Approximate values from a learned model for known or invented materials (not simulated directly)

Within ML-r2SCAN+rVV10, neutral V(Cd) in tetragonal Ag2CdGeTe4 (I-42m) (Cd-rich) is found to have a defect formation energy of 1.52 eV. Neutral V(P) in monoclinic Ag3CuP7 (P21/m) (P-rich) was studied in ML-DFT (r2SCAN), where its defect formation energy equals 1.53 eV. A neutral O vacancy in Cu9Cr16O48 (Fmmm) (O-rich) was studied in ML-DFT (r2SCAN), where its defect formation energy equals 1.47 eV. Neutral V(La) in monoclinic La2YScS6 (P21/c) (La-rich) was studied in ML-r2SCAN+rVV10, where its defect formation energy equals 9.07 eV. Neutral V(As) in monoclinic Ba2FeAlAsO3 (C2) (As-rich) was studied in ML-DFT (r2SCAN), where its defect formation energy equals 3.53 eV. Neutral V(Sr) in tetragonal Sr8Bi5Cl (I-4) (Sr-rich) was studied in ML-r2SCAN+rVV10, where its defect formation energy equals 2.95 eV. Within ML-HSE06+D3, neutral V(Se) in monoclinic zirconium triselenide (ZrSe3) (P21/m) (Se-rich) is found to have a defect formation energy of 0.65 eV. Within ML-DFT (r2SCAN), neutral V(O) in hexagonal Sr4Ta2O9 (P63/m) (O-rich) is found to have a defect formation energy of 6.27 eV. Neutral V(Y) in orthorhombic YCsO3 (Pnma) (Y-rich) was studied in ML-DFT (r2SCAN), where its defect formation energy equals 12.60 eV. Neutral V(Bi) in monoclinic LaBiZnO4 (C2/c) (Bi-rich) was studied in ML-DFT (r2SCAN), where its defect formation energy equals 5.18 eV. Neutral V(Ag) in monoclinic SrErAgS3 (C2/m) (Ag-rich) was studied in ML-DFT (r2SCAN), where its defect formation energy equals 0.47 eV. Within ML-DFT (r2SCAN), a neutral C vacancy in C6N16 (P63/m) (C-rich) is found to have a defect formation energy of 1.00 eV. Neutral V(O) in monoclinic TmYO2BrCl (Cc) (O-rich) was studied in ML-DFT (r2SCAN), where its defect formation energy equals 6.88 eV. Neutral V(Si) in hexagonal La3IrIn3Si2 (P-62m) (Si-rich) was studied in ML-DFT (r2SCAN), where its defect formation energy equals 1.60 eV. Within ML-DFT (r2SCAN), neutral V(O) in orthorhombic La4O4Se3 (Amm2) (O-rich) is found to have a defect formation energy of 6.43 eV. Neutral V(Mn) in orthorhombic ThMn2NbSiSn4 (Immm) (Mn-rich) was studied in ML-DFT (r2SCAN), where its defect formation energy equals 0.82 eV.